Machine-learning estimates (not simulated directly):

When trigonal NaCaPO4(11-20) [P31c] is calculated with ML-r2SCAN, the surface energy is 0.80 J/m².

When a-Hf30.8Al5.3Pb4.5O30.3N29.1 is calculated with ML-r²SCAN+rVV10 (remark: a learned potential made the glass), the formation energy is -2.51 eV/atom.

When tetragonal V2RhSn intermetallic [P4/mmm] is calculated with ML-r2SCAN, the shear modulus is 76 GPa.

We ran ML-r²SCAN+rVV10 on a-Si26.3Hf10.8O40.3N22.6 (remark: a learned potential made the glass) and found that its formation energy is -2.39 eV/atom.

When Mg on Ga's site in Ga2O3 [C2/m] is calculated with ML-r²SCAN with HSE06 band edges (remark: further charges may be stable), the transition level above valence band (0/-1) is 1.18 eV.

We ran ML-r²SCAN+rVV10 with HSE06 band edges on cubic ScPdSb(110) on hexagonal InN(10-10) and found that its valence offset (film less substrate) is 1.54 eV.

When triclinic Zn8Co4Pd3Rh intermetallic [P-1] is calculated with ML-r2SCAN, the bulk modulus is 152 GPa.

We ran ML-HSE06 on KBa3RhO6 [R-3c] and found that its electronic permittivity is 4.82.

We ran ML-r²SCAN+rVV10 on hydrochlorothiazide form I (C7H8ClN3O4S2) and found that its hole mass is 9.1 m_e.

When amorphous Y0.6Al0.4O1.5 on monolayer MoSe2 is calculated with ML-r²SCAN with hybrid band edges (remark: a learned potential made the glass; this method failed a lab check), the electron barrier is 2.77 eV.

We ran ML-r2SCAN on tetragonal strontium rhodium arsenide SrRh2As2(111) [P4/nmm] and found that its work function is 3.85 eV.

When neutral V_Hf in hexagonal aluminum hafnium nitride AlHf3N2 [P63/mmc] (under hafnium-rich conditions) is calculated with ML-r2SCAN, the defect formation energy is 3.00 eV.

When amorphous silicon-selenium-sulfur (18 at.% Si, 19 at.% Se and 63 at.% S) is calculated with ML-r²SCAN+rVV10 (remark: a learned potential made the glass), the density is 2.38 g/cm³.

When NiAl14 [P42/mnm] is calculated with ML-r2SCAN, the energy of formation is -0.03 eV per atom.

When HgNi(SeCN)4 [I-4] is calculated with ML-r2SCAN, the mean electron mass is 3.5 electron masses.

We ran ML-r²SCAN+rVV10 with HSE06 band edges on Sb_S in orthorhombic gallium sulfide Ga2S5 [Cmc21] (remark: further charges may be stable) and found that its transition level above valence band (0/-1) is 1.32 eV.